Machine-learning estimates, not calculations

Crystal  Theory  Remark  Result
rhombohedral PtCoO₂(0001) grown on hexagonal Dy(0001)  surrogate r²SCAN+rVV10  -  work of separation (WoS) 6.07 J m-2
tetragonal BiOF(001) grown on monoclinic SrSiO₃(111̄)  surrogate r²SCAN+rVV10  -  work of separation (WoS) 0.48 J m-2
cubic Nb₃Pt(100) grown on cubic C(100)  surrogate r²SCAN+rVV10  this method failed a lab check: work of separation  work of separation (WoS) 5.19 J m-2
cubic HfC(100) grown on orthorhombic Si₂CN₄(100)  surrogate r²SCAN+rVV10  this method failed a lab check: work of separation  work of separation (WoS) 2.19 J m-2
hexagonal Ti₅Si₃(101̄0) grown on cubic Y₂O₃(110)  surrogate r²SCAN+rVV10  this method failed a lab check: work of separation  work of separation (WoS) 2.22 J m-2
I41md NbP(101) on I41/amd Mo2N(001)  surrogate r²SCAN+rVV10  -  work of separation (WoS) 3.44 J m-2
hexagonal Ru₇B₃(101̄0) grown on trigonal Li₂ZrF₆(101̄0)  surrogate r²SCAN+rVV10  this method failed a lab check: work of separation  work of separation (WoS) 0.56 J m-2
tetragonal NbTe₄(100) grown on cubic Ta(110)  surrogate r²SCAN+rVV10  -  work of separation (WoS) 2.18 J m-2
cubic Ta(111) grown on rhombohedral Bi₂Se₃(0001)  surrogate r²SCAN+rVV10  this method failed a lab check: work of separation  work of separation (WoS) 2.93 J m-2
P63/mmc MgMoN2(0001) on F-43m BN(111)B  surrogate r²SCAN+rVV10  -  work of separation (WoS) 3.13 J m-2
cubic K₂Pt(110) grown on cubic PbF₂(110)  surrogate r²SCAN+rVV10  -  work of separation (WoS) 0.8 J m-2
Pm-3n V3Si(110) on P63/mmc TiSe(10-10)  surrogate r²SCAN+rVV10  -  work of separation (WoS) 3.08 J m-2
orthorhombic CaSO₄(001) grown on monoclinic NdPO₄(001)  surrogate r²SCAN+rVV10  -  work of separation (WoS) 0.82 J m-2
Li(110) on Ti-ended Ti3SiC2(0001) (312 MAX structure)  surrogate r²SCAN+rVV10  this method has passed no lab check, and failed one on pairs that react  interfacial cleavage energy 1.92 J m-2
rhombohedral MgPdF₆(0001) grown on orthorhombic FeP₂(010)  surrogate r²SCAN+rVV10  -  work of separation (WoS) 3.34 J m-2
Pm-3m ScPt(110) on I4mm Pb2ZrTiO6(100) [perovskite (110)]  surrogate r²SCAN+rVV10  this method failed a lab check: work of separation  work of separation (WoS) 2.52 J m-2